These calculated values have been blurred a little, so none is exact

With approximate HSE06 hybrid DFT, we obtain for N incorporated on the C sublattice complexed with Cl incorporated on the C sublattice in 4H-silicon carbide (remark: Cl_C–N_C(+4) may not be converged) an E_bind (p-type limit, EF = Ev, energy released on pairing) of -1.17 eV. Calculations on a vacant O site complexed with Ba incorporated on the Hf sublattice in monoclinic hafnium oxide (space group P2₁/c, #14) with approximate HSE06 hybrid DFT yield an E_bind ((Ba_Hf–Va_O)′′′ from Ba_Hf′′ + Va_O′, energy released on pairing) of 0.76 eV. Calculations on a vacant O site complexed with a vacant O site in Si₂N₂O (disilicon dinitride oxide) (space group Cmc2₁, #36) with approximate HSE06 hybrid DFT yield an E_bind ((Va_O–Va_O)′′ from Va_O′ + Va_O′, energy released on pairing) of 0.88 eV. With approximate HSE06 hybrid DFT, we obtain for a vacant O site complexed with a vacant O site in C-type scandium oxide an E_bind ((Va_O–Va_O)• from Va_O× + Va_O•, energy released on pairing) of 0.61 eV. With approximate HSE06 hybrid DFT, we obtain for B on Si's site next to Zn on Si's site in diamond cubic Si (space group Fd-3m) an E_bind (neutral defects, energy released on pairing) of 0.57 eV. Calculations on Sn incorporated on the Ga sublattice complexed with Si incorporated on the Ga sublattice in GaAs (gallium arsenide) with approximate HSE06 hybrid DFT yield an E_bind (neutral defects, energy released on pairing) of 0.1 eV. With approximate HSE06 hybrid DFT, we obtain for Al on Zn's site next to N on O's site in InGaZnO4 (space group P2/m) (an ordered alloy) (remark: Al_Zn–N_O(+5) has rearranged away from the named sites; Al_Zn–N_O(+5) may not be converged; the host may rearrange around Al_Zn–N_O(+5); N_O(+4) may not be converged) an E_bind ((Al_Zn–N_O)••••• from Al_Zn• + N_O••••, energy released on pairing) of -2.06 eV. Calculations on Ti incorporated on the Hf sublattice complexed with C incorporated on the O sublattice in HfZrO₄ (HZO) (space group Pc, #7) (an ordered alloy) with approximate HSE06 hybrid DFT yield an E_bind (neutral defects, energy released on pairing) of 1.38 eV. With approximate HSE06 hybrid DFT, we obtain for Li on Ga's site next to Mn on Ga's site in wurtzite GaN (space group P63mc) an E_bind (p-type limit, EF = Ev, energy released on pairing) of 0.51 eV. Calculations on Zn incorporated on the In sublattice complexed with Mg incorporated on the In sublattice in bixbyite indium oxide (space group Ia3̄, #206) with approximate HSE06 hybrid DFT (remark: the host may rearrange around Mg_In–Zn_In(+1); the host may rearrange around Zn_In(+1)) yield an E_bind ((Mg_In–Zn_In)• from Mg_In× + Zn_In•, energy released on pairing) of 1.54 eV. Calculations on a vacant O site complexed with a vacant O site in rutile tin dioxide (space group P4₂/mnm, #136) with approximate HSE06 hybrid DFT yield an E_bind (neutral defects, energy released on pairing) of 0.77 eV. With approximate HSE06 hybrid DFT, we obtain for Mg incorporated on the Zr sublattice complexed with La incorporated on the Zr sublattice in monoclinic zirconia (remark: the host may rearrange around La_Zr–Mg_Zr(-1)) an E_bind ((La_Zr–Mg_Zr)′ from La_Zr′ + Mg_Zr×, energy released on pairing) of 0.58 eV. With approximate HSE06 hybrid DFT, we obtain for As incorporated on the Ge sublattice complexed with Al incorporated on the Ge sublattice in rutile germanium dioxide an E_bind ((Al_Ge–As_Ge)× from Al_Ge′ + As_Ge•, energy released on pairing) of -0.06 eV.